These calculated values have been blurred a little, so none is exact

| Compound | Space group | Case | Functional | Remark | Result |
|---|---|---|---|---|---|
| ordered ferroelectric HZO | - | interstitial Co (Co_i) diffusion, q = +3 | approximate HSE06 | At the highest saddle the closed shell isn't the lowest electronic state; If the spin changes on the way, to 2 unpaired electrons, the barrier in r2SCAN in the smaller cell could be as low as 3.18 eV; If the spin changes on the way, to 4 unpaired electrons, the barrier in r2SCAN could be as low as 2.86 eV; If the spin changes on the way, to 4 unpaired electrons, the barrier in HSE06 could be as low as 2.88 eV | Em along [1 0 0] 3.9 eV |
| magnesium oxide | - | interstitial He (He_i) diffusion, q = 0 | approximate HSE06 | - | E_mig for 3D diffusion 0.79 eV |
| hexagonal boron nitride | - | interstitial W (W_i) diffusion, q = +2, unpaired electrons: 2 | approximate r²SCAN | - | 2D migration barrier in the (0 0 1) plane 1.83 eV |
| SiO2 | P3221 | Br migration by the interstitial mechanism, α-quartz, charge -1 | approximate r²SCAN | The lowest form's or the saddle's largest moves, in the smaller cell and then in HSE06, add up to over 0.8 Å, so HSE06's value is less sure | Em along [0 0 1] 0.12 eV |
| tetragonal tin monoxide | - | migration of the C_O–Vac_O pair, q = 0 | approximate r²SCAN | - | 2D migration barrier in the (0 0 1) plane 1.19 eV |
| ordered zincblende GaInAs2 | - | interstitial B (B_i) diffusion, q = +1 | approximate r²SCAN | - | 2D migration barrier in the (0 0 1) plane 0.87 eV |
| ordered zincblende SiGe | - | interstitial In (In_i) diffusion, q = +1 | approximate r²SCAN | In r2SCAN the search met a form with two or more host atoms on other elements' sites, 1.3 eV under the path's top | E_mig for 3D diffusion 1.28 eV |
| cadmium telluride | - | interstitial P (P_i) diffusion, q = -1 | approximate r²SCAN | In r2SCAN, at the highest saddle, a mostly filled level lies 0.28 eV above the host's conduction edge, so with that method's gap the defect may not hold this charge there | E_mig for 3D diffusion 1.06 eV |
| β-silicon nitride | - | interstitial Fe (Fe_i) diffusion, q = 0, unpaired electrons: 2 | approximate r²SCAN | - | Em along [0 0 1] 0.46 eV |
| gallium nitride | - | migration of the Fe_Ga–Vac_Ga pair, q = -3, unpaired electrons: 5 | approximate r²SCAN | - | 2D migration barrier in the (0 0 1) plane 2.09 eV |
| TiO2 | P42/mnm | Ru migration by the interstitial mechanism, rutile, charge +2 | approximate r²SCAN | The test that the top is a first-order saddle didn't settle | Em along [0 0 1] 3.01 eV |
| orthorhombic disilicon dinitride oxide | - | interstitial S (S_i) diffusion, q = -2 | approximate HSE06 | - | Em along [0 0 1] 0.74 eV |
| ZnS | F-43m | Sn migration by the interstitial mechanism, zinc-blende, charge +2 | approximate r²SCAN | In r2SCAN a form with the displaced host atom further from the guest, or the host further rearranged, lies up to 0.2 eV below the lowest compact form | E_mig for 3D diffusion 0.12 eV |
| monoclinic zirconium dioxide | - | migration of the La_Zr–Vac_Zr pair, q = -5 | approximate r²SCAN | - | Em along [0 0 1] 2.78 eV |
| AlN | P63mc | La migration by the vacancy mechanism, wurtzite, on Al's site, paired with a vacancy of Al, charge -3 | approximate r²SCAN | - | 2D migration barrier in the (0 0 1) plane 3.52 eV |
| Rh | Fm-3m | Re migration by the vacancy mechanism, fcc, on Rh's site, paired with a vacancy of Rh | approximate r²SCAN | - | E_mig for 3D diffusion 3.01 eV |